Approximate values: calculated results with some random noise added.

In approximate r2SCAN, the migration barrier in the (0 0 1) plane associated with P migration by the vacancy mechanism in BN (P63/mmc, hexagonal, on N's site, paired with a vacancy of N, charge +1) is 5.1 eV.
In this work, the dopant energy on the Ga sublattice deep inside GaAs, relative to the primary interface site for magnesium sitting on gallium or indium sites where the In0.5Ga0.5P layer meets the underlying GaAs(001) (incorporated dose: 1.56x10^14 at/cm2) at the approximate r2SCAN level is about 0.2 eV.
What does approximate HSE06 give for the metastable transition level ε(+1/0) measured from the VBM of a Mg-on-Ti substitution next to a Ga-on-Ti substitution in rutile titanium dioxide (remark: sensitive to the host's soft mode; Ga_Ti–Mg_Ti(0) may not be converged)? -0.35 eV.
As for a vacant Si site next to a P-on-Si substitution in quartz (silica) (P3221) (remark: P_Si–v_Si(-1) has rearranged away from the named sites; the host may rearrange around P_Si–v_Si(-1)), the transition level ε(0/-1) measured from the VBM with approximate HSE06 comes out at about 2.93 eV.
Turning to manganese sitting on aluminum or gallium sites where the Al0.25Ga0.75As layer meets the underlying GaAs(001) (incorporated dose: 1.56x10^14 at/cm2), the approximate r2SCAN segregation energy E_seg from the Al0.25Ga0.75As interior amounts to 0.01 eV.
What does approximate r2SCAN give for the site-energy difference ΔE (In0.25Ga0.75As interior − GaAs interior) of aluminum sitting on gallium or indium sites where the In0.25Ga0.75As layer meets the underlying GaAs(001) (incorporated dose: 1.56x10^14 at/cm2)? about 0.1 eV.
Using approximate r2SCAN, we find that the binding energy of the complex (energy released on pairing) for Va_Ge[-2] + F_i[-1] ⇌ (Va_Ge-F_i)[-3] for interstitial F next to a lattice vacancy in diamond-cubic germanium is about 0.68 eV.
